Estimated by a model fitted to DFT

[ML-predicted r2SCAN+rVV10] CuCl(111)A deposited on hexagonal ZnS(0001)A [4H polytype]: interface separation energy = 1.3 J/m^2
[ML-predicted r2SCAN+rVV10] Sb(0001) deposited on Mo(111): interface separation energy = 2.8 J/m^2
[ML-predicted r2SCAN+rVV10] rutile-structured TiO2(110) with an Al3Sc(111) overlayer (remark: this method failed a lab check: a work of adhesion's change between two substrates): work of interfacial separation per unit area = 1.8 J/m^2
[ML-predicted r2SCAN+rVV10] P4/mbm Hf3Si2(110) on I4/mmm HfH2(112): interface separation energy = 3 J/m^2
[ML-predicted r2SCAN+rVV10] Ta2C(0001) deposited on Ti3Al(20-21): interface separation energy = 4.9 J/m^2
[ML-predicted r2SCAN+rVV10] IrO2(100) deposited on Co2MnGa(110): interface separation energy = 3.7 J/m^2
[ML-predicted r2SCAN+rVV10] P42/ncm AuBr(001) on I-43m Ca4Al6O13(100): interface separation energy = 0.3 J/m^2
[ML-predicted r2SCAN+rVV10] β-Co(100) deposited on SrPd5(0001): interface separation energy = 3.5 J/m^2
[ML-predicted r2SCAN+rVV10] rutile-structured TiO2(101) with a Pt3Sn(111) overlayer (remark: this method failed a lab check: a work of adhesion's change between two substrates): work of interfacial separation per unit area = 0.9 J/m^2
[ML-predicted r2SCAN+rVV10] CoGa(111) deposited on K2PtCl6(111) (remark: this method failed a lab check: work of separation): interface separation energy = 1.4 J/m^2
[ML-predicted r2SCAN+rVV10] Cu2GeTe3(101) deposited on ZrTe(10-10): interface separation energy = 0.5 J/m^2
[ML-predicted r2SCAN+rVV10] LiGaO2(010) with a Ba(110) overlayer (remark: this method failed a lab check: a work of adhesion's change between two substrates): work of interfacial separation per unit area = 1.7 J/m^2
[ML-predicted r2SCAN+rVV10] Cu(111) deposited on MgSe2(110) (remark: this method failed a lab check: work of separation): interface separation energy = 1.6 J/m^2
[ML-predicted r2SCAN+rVV10] Fm-3m Ir(110) on I-42d CuInSe2(110) (remark: this method failed a lab check: work of separation): interface separation energy = 2.6 J/m^2
[ML-predicted r2SCAN+rVV10] CrSb(10-10) deposited on As2S3(010) (remark: this method failed a lab check: work of separation): interface separation energy = 0.9 J/m^2
[ML-predicted r2SCAN+rVV10] Ti3AlN(111) deposited on In(101): interface separation energy = 2.3 J/m^2
[ML-predicted r2SCAN+rVV10] VB(001) deposited on Sc2C(10-10): interface separation energy = 3.2 J/m^2
[ML-predicted r2SCAN+rVV10] Fm-3m Ir(111) on P63/mmc Ta2GaC(0001): interface separation energy = 6.5 J/m^2
[ML-predicted r2SCAN+rVV10] Fm-3m Co2FeAl(100) on I4/mmm Th2N2Te(102) (remark: this method failed a lab check: work of separation): interface separation energy = 1.6 J/m^2
[ML-predicted r2SCAN+rVV10] LaGaO3(110) deposited on HfS2(0001): interface separation energy = 0.4 J/m^2
[ML-predicted r2SCAN+rVV10] β-Co(110) deposited on PtGe(001): interface separation energy = 3.1 J/m^2
[ML-predicted r2SCAN+rVV10] CsPbF3(100) deposited on OsSb2(101): interface separation energy = 0.8 J/m^2
[ML-predicted r2SCAN+rVV10] NiTe2(0001) deposited on MoN(10-11): interface separation energy = 1.6 J/m^2
[ML-predicted r2SCAN+rVV10] orthorhombic BiVO4(001) deposited on CaPtF6(01-12): interface separation energy = 0.7 J/m^2